Neural-network predictions for known or invented materials

Calculations on CrO2(110)/BaF2(110) with ML-r²SCAN+rVV10 with HSE06 band edges (remark: this method failed a lab check) yield an Ec − EF at the interface of 4.81 eV.
With ML-DFT (r2SCAN), we obtain for a (001)-oriented monoclinic Sm3B2O5Cl5 surface in P2_1/m, #11 (remark: 4f levels left out) an ionization potential of 8.09 eV.